Formula & Symmetry & Theory & ZPVE [meV atom⁻¹] \\
\hline
cubic ordered Hf$_{2.25}$Ti$_{0.75}$CoB & #216 & ML-DFT-r2SCAN & 40.0 \\
SnCl2 & R-3m & ML-r2SCAN+U+rVV10 & 21.2 \\
Y3WN5 & R-3m & ML-DFT-r2SCAN & 65.0 \\
tetragonal CrSnAsO$_6$ & #102 & ML-r2SCAN+U & 80 \\